Predictions of a model fitted to DFT for real and hypothetical materials (not simulated directly)

C28H28Au2Cd2N4O10 (P-1, triclinic) | ML-r²SCAN+rVV10 shifted to the HSE06 gap | refractive index in the long-wavelength limit: 1.79
CdSr3Ti4O12 (P21, monoclinic) | ML-r2SCAN meta-GGA | hydrostatic pressure coefficient of the energy gap: 10 meV/GPa